Surrogate-model predictions

{"compound": "Cu3Au (111)/Sb2O3 (100) stack", "method": "ML-estimated r²SCAN+rVV10", "remark": "this method failed a lab check: a work of adhesion's change between two substrates", "work of separation W_sep [J/m²]": 0.5}
{"compound": "Cmcm YSi(010) on R-3m Sb(01-15)", "method": "ML-estimated r²SCAN+rVV10", "work of separation W_sep [J/m²]": 1.5}
{"compound": "cubic LuIr2 (110) on top of monoclinic InTaO4 (110)", "method": "ML-estimated r²SCAN+rVV10", "remark": "this method failed a lab check: work of separation", "work of separation W_sep [J/m²]": 2.7}
{"compound": "orthorhombic Cu3Al (021) on top of rhombohedral Pt2Te3 (0001)", "method": "ML-estimated r²SCAN+rVV10", "work of separation W_sep [J/m²]": 1}
{"compound": "Fd-3m Ti2C(100) on R-3m CuFeO2(01-12)", "method": "ML-estimated r²SCAN+rVV10", "remark": "this method failed a lab check: work of separation", "work of separation W_sep [J/m²]": 2.7}
{"compound": "cubic TbZn (110) on top of cubic Ag (100)", "method": "ML-estimated r²SCAN+rVV10", "work of separation W_sep [J/m²]": 2.2}
{"compound": "Au (001)/C49-structured TiSi2 (001) stack", "method": "ML-estimated r²SCAN+rVV10", "remark": "this method has passed no lab check, and failed one on pairs that react", "work of separation W_sep [J/m²]": 2.7}
{"compound": "Fd-3m LaRh2(111) on Pm-3m TiIr3(111)", "method": "ML-estimated r²SCAN+rVV10", "work of separation W_sep [J/m²]": 3.8}
{"compound": "hexagonal TaS2 (0001) on top of orthorhombic Y3Ge5 (001)", "method": "ML-estimated r²SCAN+rVV10", "work of separation W_sep [J/m²]": 0.9}
{"compound": "Rh (001)/PtSi (111) stack", "method": "ML-estimated r²SCAN+rVV10", "remark": "this method has passed no lab check, and failed one on pairs that react", "work of separation W_sep [J/m²]": 4.3}
{"compound": "P6/mmm TaB2(0001) on Pm-3m TbMg(100)", "method": "ML-estimated r²SCAN+rVV10", "work of separation W_sep [J/m²]": 3.9}
{"compound": "cubic SrMnO3 (100) on top of hexagonal ZnS (10-10)", "method": "ML-estimated r²SCAN+rVV10", "work of separation W_sep [J/m²]": 1.1}
{"compound": "cubic Al (110) on top of rhombohedral RbErO2 (0001)", "method": "ML-estimated r²SCAN+rVV10", "remark": "this method failed a lab check: work of separation", "work of separation W_sep [J/m²]": 0.3}
{"compound": "cubic TiRu (100) on top of rhombohedral SrCN2 (01-12)", "method": "ML-estimated r²SCAN+rVV10", "remark": "this method failed a lab check: work of separation", "work of separation W_sep [J/m²]": 1.2}
{"compound": "cubic Mo3Ge (100) on top of cubic Ni3Ge (100)", "method": "ML-estimated r²SCAN+rVV10", "work of separation W_sep [J/m²]": 5.2}
{"compound": "orthorhombic ScSi (111) on top of rhombohedral LaCuO2 (11-20)", "method": "ML-estimated r²SCAN+rVV10", "remark": "this method failed a lab check: work of separation", "work of separation W_sep [J/m²]": 1.1}
{"compound": "R-3c InF3(10-14) on Pbcn MgNb2O6(110)", "method": "ML-estimated r²SCAN+rVV10", "work of separation W_sep [J/m²]": 1.5}
{"compound": "hexagonal Ti (10-10) on top of tetragonal TiSb2 (110)", "method": "ML-estimated r²SCAN+rVV10", "work of separation W_sep [J/m²]": 3.3}
{"compound": "cubic Ag (100) on top of orthorhombic YSi (111)", "method": "ML-estimated r²SCAN+rVV10", "work of separation W_sep [J/m²]": 1.9}
{"compound": "cubic ScS (100) on top of tetragonal Nb5Si3 (100)", "method": "ML-estimated r²SCAN+rVV10", "work of separation W_sep [J/m²]": 1.9}
{"compound": "I4/mmm Pt2Si(100) on P63/mmc Mg(10-11)", "method": "ML-estimated r²SCAN+rVV10", "work of separation W_sep [J/m²]": 2.8}
{"compound": "orthorhombic LaGaO3 (001) on top of cubic La2Zr2O7 (110)", "method": "ML-estimated r²SCAN+rVV10", "work of separation W_sep [J/m²]": 1}
{"compound": "P63/mmc Nb2AlC(10-10) on Im-3m Li(110)", "method": "ML-estimated r²SCAN+rVV10", "work of separation W_sep [J/m²]": 1.6}
{"compound": "hexagonal Zr5Al3C (10-10) on top of cubic ZrOS (110)", "method": "ML-estimated r²SCAN+rVV10", "remark": "this method failed a lab check: work of separation", "work of separation W_sep [J/m²]": 2.1}